Rough figures, taken from calculations and perturbed at random

formula  symmetry  system  functional  remark  result
cubic diamond (C)  -  Mg_C-Mg_C associate  approximate DFT-HSE06  Mg_C–Mg_C(+2) is lower with its parts further apart; Mg_C–Mg_C(+2) may not be converged; a lower state of Mg_C–Mg_C(+2) may be missing  (+2/-2) CTL above the VBM 1.82 eV
hafnon (HfSiO₄)  -  P_Si-Hᵢ associate  approximate DFT-HSE06  -  pairing energy for neutral pair from neutral constituents (positive = bound) 3.94 eV
sinoite (Si₂N₂O)  -  B_Si-C_N associate  approximate DFT-HSE06  B_Si–C_N can rearrange into a lower defect  (0/-1) CTL above the VBM 1.87 eV
β-Si₃N₄  -  Si_N-Si_N associate  approximate DFT-HSE06  Si_N–Si_N(-4) may not be converged; some electrons of Si_N–Si_N(-4) may be the host's own  (-2/-4) CTL above the VBM 5.58 eV
quartz (SiO₂)  P3₂21, trigonal  N_O-Naᵢ associate  approximate DFT-HSE06  -  (+1/0) CTL above the VBM 2.1 eV
wurtzite AlN  P6₃mc, hexagonal  Ge_Al-Hf_Al associate  approximate DFT-HSE06  -  pairing energy for Ge_Al′ + Hf_Al× ⇌ (Ge_Al-Hf_Al)′ (positive = bound) 1.23 eV
4H-SiC  -  As_Si-Ti_Si associate  approximate DFT-HSE06  -  pairing energy for EF at the CBM (positive = bound) 0.7 eV
α-Al₂O₃  R3̄c, rhombohedral  Mg_Al-Cuᵢ associate  approximate DFT-HSE06  the host may rearrange around Mg_Al–Cu_i(-2); Mg_Al–Cu_i can rearrange into a lower defect; the host may rearrange around Cu_i(-1)  pairing energy for Mg_Al′ + Cuᵢ′ ⇌ (Mg_Al-Cuᵢ)′′ (positive = bound) 0.07 eV
monoclinic HfZrO₄  Pc, monoclinic  Al_Zr-Vac_O associate, ordered alloy phase  approximate DFT-HSE06  -  pairing energy for Al_Zr′ + Vac_O′′ ⇌ (Al_Zr-Vac_O)′′′ (positive = bound) -0.38 eV
HfO2  P21/c  F migration by the interstitial mechanism, monoclinic, charge +1  approximate DFT-r2SCAN  The r2SCAN search in 96 sites also met a path whose top is at only about 1.8 eV; At the highest saddle the closed shell isn't the lowest electronic state; If the spin changes on the way, to 2 unpaired electrons, the barrier in r2SCAN could be as low as 1.86 eV; If the spin changes on the way, to 2 unpaired electrons, the barrier in HSE06 could be as low as 2.31 eV  migration energy in the (1 0 0) plane 2.41 eV
monoclinic ZrO2  P21/c  Cl on O's site next to N on O's site  approximate DFT-HSE06  Cl_O–N_O(+5) may not be converged  (+5/+3) CTL above the VBM 1.58 eV
cubic MgO  Fm3̄m, cubic  Sc_Mg-Hᵢ associate  approximate DFT-HSE06  -  pairing energy for neutral pair from neutral constituents (positive = bound) 3.46 eV